a-Al0.73B0.27O1.5; ML-r2SCAN with HSE06's shift (remark: a learned potential made the glass; this method failed a lab check); predicted optical gap E_opt from Tauc extrapolation 6.1 eV
a-In0.71Ca0.21Mg0.08O1.355; ML-r2SCAN with HSE06's shift (remark: a learned potential made the glass; this method failed a lab check); predicted optical gap E_opt from Tauc extrapolation 2.4 eV
a-Al0.57Lu0.4Zr0.03O1.515; ML-r2SCAN with HSE06's shift (remark: a learned potential made the glass; this method failed a lab check); predicted optical gap E_opt from Tauc extrapolation 5.6 eV
a-PBOxNy (P:B = 76:24, O:N = 75:25); ML-r2SCAN with HSE06's shift (remark: a learned potential made the glass; this method failed a lab check); predicted optical gap E_opt from Tauc extrapolation 5.9 eV